Estimated by a model fitted to DFT

Calculations on a Pnnm nickel diantimonide (101)/I-42d silver indium selenide (101) stack with ML-predicted r2SCAN+rVV10 (remark: this method failed a lab check: work of separation) yield a work per unit area to separate the interface into two free surfaces of 0.67 J/m². Calculations on a Fm-3m scandium dodecaboride (100)/Pm-3n niobium-germanium(110) stack with ML-predicted r2SCAN+rVV10 yield a work per unit area to separate the interface into two free surfaces of 5 J/m². Calculations on titanium(0001) on top of anti-CdI2-structured tantalum hemicarbide (01−12) with ML-predicted r2SCAN+rVV10 (remark: this method has passed no lab check, and failed one on pairs that react) yield a reversible work per unit area to separate the interface into two free surfaces of 4.39 J/m². With ML-predicted r2SCAN+rVV10, we obtain for a P6/mmm YCu₅(0001)/R-3 Y₆WO₁₂(10-11) stack (remark: this method failed a lab check: work of separation) a work per unit area to separate the interface into two free surfaces of 2.13 J/m². Calculations on a Pm-3m LuPd(100)/R-3c lanthanum aluminate (01-12) stack with ML-predicted r2SCAN+rVV10 (remark: this method failed a lab check: work of separation) yield a work per unit area to separate the interface into two free surfaces of 1.67 J/m². Calculations on a P6₃/mmc trititanium aluminide (20-21)/I-42d silver gallium sulfide (103) stack with ML-predicted r2SCAN+rVV10 (remark: this method failed a lab check: work of separation) yield a work per unit area to separate the interface into two free surfaces of 2.8 J/m². With ML-predicted r2SCAN+rVV10, we obtain for an I4/mcm strontium disulfide (001)/P4₂/ncm gold(I) bromide (001) stack a work per unit area to separate the interface into two free surfaces of 0.26 J/m². With ML-predicted r2SCAN+rVV10, we obtain for lanthanum(001) on top of V-ended A15-structured trivanadium silicide (001) (remark: this method has passed no lab check, and failed one on pairs that react) a reversible work per unit area to separate the interface into two free surfaces of 2.72 J/m².